Estimated by a model fitted to DFT

With ML-HSE06, we obtain for Te on the O sublattice in the first coordination shell of one Zn atom in place of a host Al atom in α-Al2O3 (remark: shallow levels aren't counted) a location of ε(+1/0) above the valence band edge of 2.21 eV.